# Approximate values from a learned model for possibly hypothetical materials

We ran ML-r2SCAN+rVV10 with HSE06 band edges on cubic CaS (100)/orthorhombic RuP2 (101) and found that its valence-band offset (CaS minus RuP2) is -1.37 eV.
When triclinic Fe4 Ir12 Ni3 Rh3 V2 (space group P1) is calculated with ML-r²SCAN, the heat of formation is -0.20 eV/atom.
When a N atom occupying an O lattice site (NO) in rhombohedral Gd2 O3 (space group R-3c) is calculated with ML-DD-RSH-CAM (remark: further charges may be stable), the charge-state transition level (0/−) referenced to the VBM is 3.29 eV.
When a (0 1 0)-oriented surface of orthorhombic Ba1 I7 Rb5 (space group Cmcm) is calculated with ML-r2SCAN+rVV10, the E_surf is 0.19 J/m².
We ran ML-r²SCAN on Co5PtGa2 (space group I4/mcm) and found that its predicted band-gap energy is 0.00 eV.
We ran ML-r²SCAN on a dilute Al solute in Mn (space group I-43m) and found that its E_sol relative to the pure solute element is -0.81 eV.
We ran ML-r²SCAN on BaVO2(PO4) (space group P1) (remark: without LO-TO splitting) and found that its maximum zone-center phonon frequency (no LO-TO splitting) is 1127 cm^-1.
When monoclinic Li1 S2 Sb1 (space group C2/c) is calculated with ML-r²SCAN, the electron band mass is 0.32 m_e.
We ran ML-HSE06 on a Sn atom occupying an In lattice site (SnIn) in tetragonal Ba3 In2 O6 (space group I4/mmm) (remark: further charges may be stable) and found that its charge-state transition level (+/0) referenced to the VBM is 2.09 eV.
When InAs/In0.375Al0.5Ga0.125As0.5Sb0.5, pseudomorphic on In0.625Al0.375As(001) is calculated with ML-HSE06 + spin-orbit coupling (remark: this method failed a lab check), the valence-band offset (InAs minus In0.375Al0.5Ga0.125As0.5Sb0.5) is -0.16 eV.
We ran ML-r2SCAN+rVV10 on Ru(0001) on Mo-ended SrMoO3(001) (cubic perovskite structure) (remark: this method failed a lab check) and found that its work of separation (WoS) is 2.87 J/m².
We ran ML-r²SCAN on a (10-10)-oriented surface of hexagonal Au1 Li1 Tl1 (space group P6_3/mmc) and found that its E_surf is 0.51 J/m².
When monoclinic Ag1 Cd1 In1 Se3 (space group Cm) is calculated with ML-HSE06, the heat of formation is -0.60 eV/atom.
We ran ML-r2SCAN+rVV10 on rhombohedral Mn2 O6 Sn1 (space group R3) and found that its predicted band-gap energy is 1.63 eV.
We ran ML-r2SCAN+U, with HSE06's ε∞ on triclinic Bi1 Ce1 Hf10 O24 (space group P1) and found that its static dielectric constant κ is 23.7.
We ran ML-HSE06 on amorphous As49Te51 (remark: a learned potential made the glass) and found that its predicted band gap E_g excluding band-tail states is 1.35 eV.
We ran ML-HSE06 + spin-orbit coupling on Al0.3125Ga0.6875As0.4375P0.5625/In0.375Al0.125Ga0.5As, pseudomorphic on GaAs0.625Sb0.375(001) (remark: this method failed a lab check) and found that its conduction-band offset (In0.375Al0.125Ga0.5As minus Al0.3125Ga0.6875As0.4375P0.5625) is -0.35 eV.
We ran ML-r2SCAN+rVV10 on hexagonal Ti (10-10) on top of tetragonal BPO4 (100) (remark: this method failed a lab check) and found that its work of interfacial separation is 1.81 J/m².
We ran an ML model of the study of a defect (r2SCAN, against HSE06's band edges, with one trapped carrier's self-interaction removed) on Ag on Mg's site in MgSe (space group Fm-3m) (remark: further charges may be stable) and found that its energy of formation of the defect with the Fermi energy at the gap centre, in the growth limit that favours it is 0.33 eV.
When a (1 0 0)-oriented surface of tetragonal Co1 Ir1 Sc1 Si2 (space group P4/m) is calculated with ML-RPBE, the E_ad of H using RPBE is -0.63 eV.
We ran ML-HSE06 on Br on S's site in Sn5Te4S6 (space group I4/m) (remark: further charges may be stable) and found that its charge-state transition level (+/0) referenced to the VBM is 1.09 eV.
When BaGeO3/SrTiO3, pseudomorphic on SrZr0.5Ti0.5O3(001) is calculated with an ML model of a dielectric-dependent hybrid + spin-orbit coupling (remark: this method failed a lab check), the conduction-band offset (SrTiO3 minus BaGeO3) is 1.73 eV.
When Pt at infinite dilution in rhombohedral Sb (space group R-3m) is calculated with ML-r2SCAN+rVV10, the E_sol relative to the pure solute element is 0.11 eV.
When tetragonal Ba1 Si2 Te5 (space group I-42d) is calculated with ML-r²SCAN, the K_0 is 19.2 GPa.